ML-r2SCAN+rVV10 with HSE06 band edges gives ML InSe contacted by AuIn2(111) (remark: this method failed a lab check) an n-type SBH of 0.2 eV.
ML-r²SCAN gives Cu4GeO4 (space group #88) a K0 of 64 GPa.
ML-r2SCAN+rVV10 with HSE06 band edges gives cubic MgS(100) on cubic CaTe(100) a ΔEv (film relative to the substrate) of -1.4 eV.
ML-r²SCAN gives MoB on ZnO(0001) an interface energy E_int of 1.4 J/m².